Task: estimate the ML-r²SCAN result for InPaO4 (I41/amd).
Answer: electronic permittivity by r2SCAN 5.37

Q: What does ML-r²SCAN give for RhNbO4 (P-1)?
A: The electronic permittivity is 8.5.

Q: What does ML-r²SCAN give for CdAlSbTe (R3m)?
A: The electronic permittivity by r2SCAN is 9.1.

Task: estimate the ML-HSE06, on the structure from r2SCAN result for ZnSn2F6 (P-3).
Answer: electronic permittivity in HSE06 2.93